{"compound": "tetragonal Ni2MgGe2O7", "space_group": "P-421m", "method": "ML-r2SCAN", "polaron binding energy E_pol (electron) [meV]": 99}
{"compound": "rhombohedral Sc3RhO6", "space_group": "R-3", "method": "ML-r2SCAN", "polaron binding energy E_pol (electron) [meV]": 264}
{"compound": "tetragonal Ga4SnSb2Se", "space_group": "I-42m", "method": "ML-r2SCAN+rVV10 and r2SCAN", "polaron binding energy E_pol (electron) [meV]": 1}
{"compound": "CaNi3(CO3)4", "space_group": "Pmm2", "method": "ML-r2SCAN", "polaron binding energy E_pol (electron) [meV]": 292}
{"compound": "monoclinic Ca2Ga4GeSe10", "space_group": "P21", "method": "ML-r2SCAN", "polaron binding energy E_pol (electron) [meV]": 34}
{"compound": "triclinic Ca3Si6O9N4", "space_group": "P-1", "method": "ML-r2SCAN", "polaron binding energy E_pol (electron) [meV]": 156}
{"compound": "triclinic Cs6PdGe2S8", "space_group": "P-1", "method": "ML-r2SCAN+rVV10 and r2SCAN", "polaron binding energy E_pol (electron) [meV]": 106}
{"compound": "triclinic GeSiTeSe3", "space_group": "P1", "method": "ML-r2SCAN+rVV10 and r2SCAN", "polaron binding energy E_pol (electron) [meV]": 15}
{"compound": "Ag2B2Se3Te", "space_group": "C2", "method": "ML-r2SCAN", "polaron binding energy E_pol (electron) [meV]": 6}
{"compound": "orthorhombic TcBr4 (technetium(IV) bromide)", "space_group": "Pbca", "method": "ML-r2SCAN+rVV10 and r2SCAN", "polaron binding energy E_pol (electron) [meV]": 48}
{"compound": "tetragonal Ca2(TaO4)Cl", "space_group": "P-42m", "method": "ML-r2SCAN", "polaron binding energy E_pol (electron) [meV]": 184}
{"compound": "WMoSe2S2", "space_group": "P-3m1", "method": "ML-r2SCAN+rVV10 and r2SCAN", "polaron binding energy E_pol (electron) [meV]": 0}
{"compound": "monoclinic BaSr5Te6", "space_group": "C2/m", "method": "ML-r2SCAN+rVV10 and r2SCAN", "polaron binding energy E_pol (electron) [meV]": 31}
{"compound": "Zn3Fe2Se6", "space_group": "R3", "method": "ML-r2SCAN+rVV10 and r2SCAN", "polaron binding energy E_pol (electron) [meV]": 29}
{"compound": "orthorhombic InAsSe3", "space_group": "Pnma", "method": "ML-r2SCAN+rVV10 and r2SCAN", "polaron binding energy E_pol (electron) [meV]": 15}
{"compound": "triclinic Ta2AsH3O9", "space_group": "P-1", "method": "ML-r2SCAN", "polaron binding energy E_pol (electron) [meV]": 317}